At the ML-HSE level, TlMn3AlSe5 [P213] shows a predicted energy gap of 2.74 eV.

According to ML-G0W0 with spin-orbit coupling, ReSi2Hg6F18 [P-3m1, No. 164] has a predicted energy gap of 2.24 eV.